Provenance: each value below was estimated by a machine-learned model emulating the named method, and none was calculated or measured. Some random noise has been added.

With exchange and correlation described by ML-predicted HSE06, the defect-pair binding energy (all species neutral, positive for attraction) for diamond with the Ca-on-C substitution sitting right next to interstitial Ni is 7.02 eV.
Going by ML-predicted HSE06, the defect-pair binding energy for the nearest-neighbour pair of the C_O substitutional defect and the Ge_Ti substitutional defect in TiO2 (P42/mnm) (remark: all defects neutral) should be about -0.6 eV.
For the neutral-pair binding energy (positive when the pair is more stable than its separate neutral parts) for a single Pd interstitial and Bi occupying one C site on neighbouring sites in 3C-SiC, the ML-predicted HSE06 value is about 0.9 eV.
Note that the ML-predicted HSE06 neutral-pair binding energy for a defect pair in CdTe with substitutional Y on the Cd site next to one Mo atom in an interstitial position is 0.7 eV.
If you need the pair binding energy for a vacant O site paired with Nb substituting for Be at nearest-neighbour distance in BeO (remark: all defects neutral), ML-predicted HSE06 gives 1.1 eV.
Turning to the nearest-neighbour pair of an interstitial O atom and F on the Se sublattice in zinc-blende ZnSe, the ML-predicted HSE06 pair binding energy (neutral charge states, negative if unbound) amounts to 3.5 eV.
Here the defect binding energy (pair and separate parts all uncharged, positive means bound) for interstitial Au and the Nb_i defect side by side in zinc-blende ZnTe is given by ML-predicted HSE06 as about 1.2 eV.
ML-predicted HSE06 puts the defect-pair binding energy for a defect pair in zinc-blende InP with the Na interstitial next to the Y_In substitutional defect (remark: all defects neutral) at 0.63 eV.
For the Sc_i defect and an extra Fe atom between lattice sites on neighbouring sites in α-Al2O3 (remark: all defects neutral), we find the ML-predicted HSE06 pairwise binding energy to be -0.01 eV.
For the binding energy (separated minus paired, all defects neutral) for a single Fe interstitial in the first coordination shell of La occupying one C site in diamond, the ML-predicted HSE06 value is 5.9 eV.
[ML-predicted HSE06] The binding energy (energy released when two neutral defects form a neutral pair) for substitutional Bi on the Ce site immediately neighbouring one C atom in place of a host O atom in fluorite CeO2 is 1.99 eV.
System: a complex of the Cl_i defect and Se on the F sublattice at nearest-neighbour separation in fluorite CaF2; functional: ML-predicted HSE06; pair dissociation energy (energy needed to split the neutral pair into isolated neutral defects): 2.1 eV.
System: P on the O sublattice paired with one vanadium atom in an interstitial position at nearest-neighbour distance in bixbyite Sc2O3; functional: ML-predicted HSE06; pairing energy (isolated neutral defects minus neutral pair, positive if bound): 3.61 eV.
